Surrogate-model predictions

3C-SiC, Ge substituting for Si paired with Ru replacing a Si atom by ML-estimated HSE06 (remark: shallow levels aren't counted) => position of the +2/+1 level above the VBM 0.95 eV
diamond, 1NN complex of a single N atom replacing C with a single Fe interstitial by ML-estimated HSE06 (remark: shallow levels aren't counted) => 0/-1 thermodynamic level (from VBM) 4.72 eV
bixbyite In2O3, complex of the Al-on-In substitution and Y substituting for In at nearest-neighbour separation by ML-predicted HSE06 (remark: shallow levels aren't counted) => transition level above valence band (+1/0) 0.51 eV
ZB GaAs, nearest-neighbour configuration of substitutional Cu on the Ga site and the Ca_Ga substitutional defect by ML-predicted HSE06 (remark: shallow levels aren't counted) => E(0/-1) − E_VBM 0.1 eV